| Crystal | Space group | Functional | Electronic polarisability [Å³ per formula unit] |
|---|---|---|---|
| Ca4LaO10B3 | Cm | ML-DFT (r2SCAN) | 22.0 |
| cesium cobalt selenide (Cs6CoSe4) | P63mc | ML-r²SCAN+rVV10 and HSE06 | 50.4 |
| Al2CS | I-42d | ML-hybrid DFT (HSE06) | 9.2 |
| MgCuPd2F10 | P1 | ML-DFT (r2SCAN) | 19.6 |
| sodium chromium oxide (Na2Cr2O7) | C2/c | ML-hybrid DFT (HSE06) | 13.9 |
| calcium indium uranium oxide (CaInUO5) | C2/c | ML-DFT (r2SCAN) | 15.1 |
| strontium rhodium fluoride (SrRhF6) | P-1 | ML-r²SCAN and HSE06 | 9.0 |
| La2Zr2O7 pyrochlore | - | ML-DFT (r2SCAN) | 20.4 |
| InNaAs2O7 | P21/c | ML-DFT (r2SCAN) | 14.4 |
| Bi2Ge2O7 | Pcca | ML-hybrid DFT (HSE06) | 19.5 |
| Ga2GeTe | I-42d | ML-DFT (r2SCAN) | 20.4 |
| Ca2PN3 | Cmce | ML-DFT (r2SCAN) | 10.0 |